Estimates, from a fitted model

ML-estimated mean atomic volume [Å³/atom]:
Cl2O6Pd: 14.70
ZnH10C4Se2: 11.68
Ag3As2O8Y (space group P-3m1, No. 164): 13.81
Cd2O17Rb18Zn6: 20.8
Ag2Bi2Br2O3: 19.91
Tl2Mg2C6S6N6O3 (space group P63cm): 22.6
HAl(SO4)2: 11.20
RbPrSe4: 29.8
F7InLa2 (space group Pnma, No. 62): 16.05
BaLi2Si0.25Ge0.75: 24.7
AsHfPt: 16.91
KLiO: 14.94
Cl6Hg2Mn2Se: 25.0
Yb6Si2PtSe9: 23.8
CeMgRh: 21.8
Ca3F9FeH2O: 12.03